# Machine-learning estimates for known or invented materials

With ML-DD-RSH-CAM, we obtain for N on O's site in La2ZnPtO6 in P21/c (remark: further charges may be stable) a transition level above valence band (+1/0) of 1.45 eV.
Calculations on a La atom occupying a Ca lattice site in PdCa₂O₄ in Pbam with ML-DD-RSH-CAM (remark: further charges may be stable) yield a transition level above valence band (+1/0) of 2.19 eV.
Calculations on a Pr atom occupying a Sr lattice site in YSr₂SbO₆ in P2₁/c with ML-DD-RSH-CAM (remark: further charges may be stable; 4f levels left out) yield a transition level above valence band (+1/0) of 6.39 eV.
Calculations on a native Tm interstitial in Tm₆Fe₄O₁₅ in R3 with ML-r2SCAN with HSE06 band edges (remark: further charges may be stable; 4f levels left out) yield a transition level above valence band (+1/0) of 3.35 eV.
Calculations on C on N's site in GeN2 in Pa-3 with ML-r2SCAN with HSE06 band edges (remark: further charges may be stable) yield a transition level above valence band (+1/0) of 0.39 eV.
With ML-r2SCAN with HSE06 band edges, we obtain for an Al atom occupying a Zn lattice site in Zn₃ScP₃ in P6₃/mmc (remark: further charges may be stable) a transition level above valence band (+1/0) of 0.83 eV.
Calculations on a Sn atom occupying an In lattice site in ordered In₀.₇₅Al₀.₂₅P in P4̄3m with ML-HSE06 hybrid DFT (remark: further charges may be stable) yield a transition level above valence band (+1/0) of 2.01 eV.
With ML-r2SCAN with HSE06 band edges, we obtain for Si on S's site in La2Co2Mo9S2O29 in P-1 (remark: further charges may be stable) a transition level above valence band (+1/0) of 1.07 eV.